These calculated values have been blurred a little, so none is exact

approximate hybrid DFT (HSE06) gives the Be-H pair (Be$_\text{C}$–H$_\text{i}$) in C (space group Fd-3m, cubic) (remark: at or just beyond a band edge in HSE06) a (0/+1) thermodynamic transition level above the valence band edge of -0.14 eV.
approximate hybrid DFT (HSE06) gives the Ca-vacancy pair (Ca$_\text{Ga}$–Vac$_\text{Ga}$) in wurtzite GaN (remark: the host may rearrange around Ca_Ga–v_Ga(-1); Ca_Ga–v_Ga can rearrange into a lower defect) a (−3/−1) thermodynamic transition level below the conduction band edge of 0.49 eV.
approximate hybrid DFT (HSE06) gives As$_\text{i}$ diffusion in tetragonal SrTiO$_3$ (5+ charge state) a migration barrier in all three dimensions of 1.26 eV.
approximate hybrid DFT (HSE06) gives the Ge-S pair (Ge$_\text{Si}$–S$_\text{O}$) in quartz (SiO$_2$) (space group P3$_2$21, trigonal) an E$_{bind}$ (neutral defects, > 0 is attractive) of 0.21 eV.
approximate hybrid DFT (HSE06) gives the Be-O pair (Be$_\text{Ga}$–O$_\text{As}$) in zinc-blende GaAs an E$_{bind}$ ((Be$_\text{Ga}$-O$_\text{As}$) (q = 0) from Be$_\text{Ga}$ (q = -1) + O$_\text{As}$ (q = +1), > 0 is attractive) of 0.8 eV.
approximate hybrid DFT (HSE06) gives Al on Zn's site next to S on O's site in wurtzite ZnO (space group P63mc) an E$_{bind}$ (neutral defects, > 0 is attractive) of -0.42 eV.
approximate hybrid DFT (HSE06) gives the Si-vacancy pair (Si$_\text{B}$–Vac$_\text{B}$) in zinc-blende BN a (−2/−1) thermodynamic transition level above the valence band edge of 2.68 eV.
approximate hybrid DFT (HSE06) predicts that the Cd-Si pair (Cd$_\text{Ga}$–Si$_\text{Ga}$) in zinc-blende GaP (space group F-43m, cubic) has an E$_{bind}$ (E$_F$ at the VBM, > 0 is attractive) of 0.36 eV.
approximate hybrid DFT (HSE06) gives the Mo-vacancy pair (Mo$_\text{In}$–Vac$_\text{In}$) in cubic In$_2$O$_3$ (remark: the host may rearrange around Mo_In–v_In(+3)) an E$_{bind}$ ((Mo$_\text{In}$-Vac$_\text{In}$) (q = +3) from Mo$_\text{In}$ (q = +3) + Vac$_\text{In}$ (q = 0), > 0 is attractive) of 1.3 eV.
approximate hybrid DFT (HSE06) gives the Ge-Pt pair (Ge$_\text{Si}$–Pt$_\text{Si}$) in Si-I an E$_{bind}$ (E$_F$ at midgap, > 0 is attractive) of 0.03 eV.
approximate hybrid DFT (HSE06) gives P migration by the vacancy mechanism in BAs (space group F-43m) (zinc-blende, on As's site, paired with a vacancy of As, charge +1) (remark: r2SCAN's barrier changed by +0.53 eV from the smaller supercell to the larger, so it may not be converged in the cell's size; The final single points moved r2SCAN's barrier by -0.16 eV, so it depends on the k-points, or on which electronic state a run finds; In r2SCAN the search met a form with two or more host atoms on other elements' sites, 4.3 eV under the path's top; In r2SCAN a state with 2 unpaired electrons is lower at the lowest form or the saddle, and no path was calculated in it) a migration barrier in all three dimensions of 5.95 eV.
approximate hybrid DFT (HSE06) predicts that the Cl-Zn pair (Cl$_\text{O}$–Zn$_\text{Al}$) in alpha-Al$_2$O$_3$ has a (+1/+2) thermodynamic transition level below the conduction band edge of 7.63 eV.
approximate DFT (r2SCAN) gives Fe$_\text{i}$ diffusion in zinc-blende ZnTe (neutral charge state, unpaired electrons: 2) (remark: The search reached its limit of time before it had tried every likely hop, so a lower path is likelier than usual; By HSE06's final energies the form with 4 unpaired electrons is 0.06 eV lower, but its own barrier failed a test) a migration barrier in all three dimensions of 0.19 eV.
approximate hybrid DFT (HSE06) predicts that the B-N pair (B$_\text{Mg}$–N$_\text{O}$) in rock-salt MgO has an E$_{bind}$ ((B$_\text{Mg}$-N$_\text{O}$) (q = -2) from B$_\text{Mg}$ (q = -1) + N$_\text{O}$ (q = -1), > 0 is attractive) of 1.27 eV.
approximate hybrid DFT (HSE06) predicts that the Ca-Ca pair (Ca$_\text{La}$–Ca$_\text{La}$) in rhombohedral LaAlO$_3$ has an E$_{bind}$ ((Ca$_\text{La}$-Ca$_\text{La}$) (q = 0) from Ca$_\text{La}$ (q = 0) + Ca$_\text{La}$ (q = 0), > 0 is attractive) of -0.06 eV.
approximate hybrid DFT (HSE06) predicts that the Si-O pair (Si$_\text{Y}$–O$_\text{i}$) in cubic Y$_2$O$_3$ (space group Ia-3, cubic) (remark: the host may rearrange around Si_Y–O_i(+3)) has an E$_{bind}$ ((Si$_\text{Y}$-O$_\text{i}$) (q = +3) from Si$_\text{Y}$ (q = +2) + O$_\text{i}$ (q = +1), > 0 is attractive) of 0.89 eV.
approximate DFT (r2SCAN) predicts that Fe migration by the vacancy mechanism in GaSb (space group F-43m) (zinc-blende, on Ga's site, paired with a vacancy of Ga, charge -3, unpaired electrons: 5) has a migration barrier in all three dimensions of 2 eV.
approximate hybrid DFT (HSE06) predicts that the La-H pair (La$_\text{Hf}$–H$_\text{i}$) in hafnon (HfSiO$_4$) has an E$_{bind}$ (E$_F$ at the CBM, > 0 is attractive) of 0.02 eV.
approximate hybrid DFT (HSE06) predicts that the In-vacancy pair (In$_\text{Ga}$–Vac$_\text{Ga}$) in monoclinic Ga$_2$O$_3$ (remark: In_Ga–v_Ga can rearrange into a lower defect; the host may rearrange around v_Ga(-2); v_Ga can rearrange into a lower defect) has an E$_{bind}$ (E$_F$ at midgap, > 0 is attractive) of 0.01 eV.
approximate hybrid DFT (HSE06) gives the C-vacancy pair (C$_\text{N}$–Vac$_\text{Al}$) in wurtzite AlN (space group P6$_3$mc, hexagonal) (remark: C_N–v_Al(+5) can rearrange into a lower defect; C_N–v_Al(+5) may not be converged; C_N–v_Al can rearrange into a lower defect; C_N(+4) may not be converged; v_Al can rearrange into a lower defect) an E$_{bind}$ ((C$_\text{N}$-Vac$_\text{Al}$) (q = +5) from C$_\text{N}$ (q = +4) + Vac$_\text{Al}$ (q = +1), > 0 is attractive) of 6.91 eV.
approximate DFT (r2SCAN) gives diffusion of the Cu$_\text{Ta}$-Vac$_\text{Ta}$ complex in rock-salt TaC a migration barrier in all three dimensions of 4.16 eV.
approximate hybrid DFT (HSE06) predicts that the N-vacancy pair (N$_\text{O}$–Vac$_\text{O}$) in zircon-type ZrSiO$_4$ has a (+2/+3) thermodynamic transition level above the valence band edge of 1.11 eV.
approximate hybrid DFT (HSE06) gives Mg on Si's site next to Mg on Si's site in 4H-SiC (space group P63mc) (remark: Mg_Si–Mg_Si can rearrange into a lower defect) an E$_{bind}$ ((Mg$_\text{Si}$-Mg$_\text{Si}$) (q = 0) from Mg$_\text{Si}$ (q = 0) + Mg$_\text{Si}$ (q = 0), > 0 is attractive) of -0.21 eV.
approximate hybrid DFT (HSE06) gives F on S's site next to Se on S's site in 2H-MoS2 (space group P63/mmc) (remark: F_S–Se_S(0) has its parts in two layers; F_S–Se_S(-1) has its parts in two layers) a (−1/0) thermodynamic transition level above the valence band edge of 1.26 eV.
approximate hybrid DFT (HSE06) gives the Ga-vacancy pair (Ga$_\text{Ge}$–Vac$_\text{O}$) in argutite (GeO$_2$) a (−1/+1) thermodynamic transition level above the valence band edge of 2.55 eV.
approximate hybrid DFT (HSE06) predicts that the B-vacancy pair (B$_\text{Ge}$–Vac$_\text{Ge}$) in diamond-cubic Ge (space group Fd-3m, cubic) has a (−2/−1) thermodynamic transition level above the valence band edge of 0.27 eV.
approximate hybrid DFT (HSE06) gives S on O's site next to Y on Hf's site in monoclinic HfO2 (space group P21/c) (remark: a level of S_O–Y_Hf may be missing) a (−1/+1) thermodynamic transition level below the conduction band edge of 2.75 eV.
approximate hybrid DFT (HSE06) gives the Cl-Ta pair (Cl$_\text{O}$–Ta$_\text{Zr}$) in baddeleyite (ZrO$_2$) (remark: the host may rearrange around Cl_O(+3)) an E$_{bind}$ ((Cl$_\text{O}$-Ta$_\text{Zr}$) (q = +4) from Cl$_\text{O}$ (q = +3) + Ta$_\text{Zr}$ (q = +1), > 0 is attractive) of -0.49 eV.
approximate hybrid DFT (HSE06) gives the Cl-Cl pair (Cl$_\text{S}$–Cl$_\text{S}$) in zinc-blende ZnS (space group F-43m, cubic) an E$_{bind}$ ((Cl$_\text{S}$-Cl$_\text{S}$) (q = +2) from Cl$_\text{S}$ (q = +1) + Cl$_\text{S}$ (q = +1), > 0 is attractive) of -0.42 eV.
approximate hybrid DFT (HSE06) gives the Al-Zr pair (Al$_\text{Sc}$–Zr$_\text{Sc}$) in cubic Sc$_2$O$_3$ (space group Ia-3, cubic) an E$_{bind}$ (E$_F$ at midgap, > 0 is attractive) of -0.25 eV.
approximate hybrid DFT (HSE06) gives the vacancy-vacancy pair (Vac$_\text{Cu}$–Vac$_\text{Cu}$) in cuprite Cu$_2$O an E$_{bind}$ ((Vac$_\text{Cu}$-Vac$_\text{Cu}$) (q = -2) from Vac$_\text{Cu}$ (q = -1) + Vac$_\text{Cu}$ (q = -1), > 0 is attractive) of -0.42 eV.
approximate hybrid DFT (HSE06) gives H$_\text{i}$ diffusion in bulk 2H-WSe$_2$ (1+ charge state) an E$_m$ in the (0 0 1) plane of 1.1 eV.